These calculated values have been blurred a little, so none is exact

With approximate HSE06, we obtain for the 1NN complex of La at a site normally held by Hf with substitutional Lu on the Hf site in monoclinic HfO2 (remark: the host may rearrange around La_Hf–Lu_Hf(0)) a binding energy (positive if they attract) (La_Hf(0) + Lu_Hf(0) → La_Hf–Lu_Hf(0)) of 0.86 eV. Calculations on a complex of substitutional calcium on the aluminum sublattice and germanium in place of one aluminum atom in sapphire (Al2O3) with approximate HSE06 yield a binding energy (positive if they attract) (Ca_Al(+1) + Ge_Al(+1) → Ca_Al–Ge_Al(+2)) of -0.08 eV. Calculations on the F_O-Fe_Ga complex in monoclinic Ga2O3 with approximate HSE06 yield a position of the +1/0 level above the VBM of 3.04 eV. Calculations on the O_N-S_N pair in α-GaN with approximate HSE06 yield a neutral-state association energy of -0.31 eV.